Estimates for ideal, clean interfaces

## Au(111) on CaSnO3(001) (orthorhombic perovskite structure)
estimated r2SCAN+rVV10 results
remark: this method failed a lab check: a work of adhesion's change between two substrates
W_sep: 0.97 J m⁻²